Machine-learning estimates, not calculations

high-temperature hexagonal BaAl$_{2}$O$_{4}$ (0001)/B3 AlSb (111)B was studied in estimated r2SCAN+rVV10, where its W$_{sep}$ equals 2 J m-2.

orthorhombic Si$_{2}$N$_{2}$O (110)/tetragonal LaCuOSe (101) was studied in estimated r2SCAN+rVV10, where its W$_{sep}$ equals 1.3 J m-2.

Within estimated r2SCAN+rVV10, tetragonal Sn (100)/tetragonal ZnSnAs$_{2}$ (101) (remark: this method failed a lab check: work of separation) is found to have a W$_{sep}$ of 0.6 J m-2.

Within estimated r2SCAN+rVV10, trigonal La$_{2}$O$_{2}$S (0001)/orthorhombic Ag$_{2}$BaSnS$_{4}$ (010) is found to have a W$_{sep}$ of 0.4 J m-2.

Within estimated r2SCAN+rVV10, cubic LaRh$_{2}$ (100)/cubic LaMg (110) is found to have a W$_{sep}$ of 2.8 J m-2.

P21/m ZrTe3(001) on P4/mbm Ta3B2(100) was studied in estimated r2SCAN+rVV10, where its W$_{sep}$ equals 2.3 J m-2.

Within estimated r2SCAN+rVV10, rhombohedral PdCoO$_{2}$ (01$\bar{1}$5)/tetragonal CuAu (001) is found to have a W$_{sep}$ of 3 J m-2.

Within estimated r2SCAN+rVV10, Fm-3m SrTe(100) on Fm-3m SrS(100) is found to have a W$_{sep}$ of 0.3 J m-2.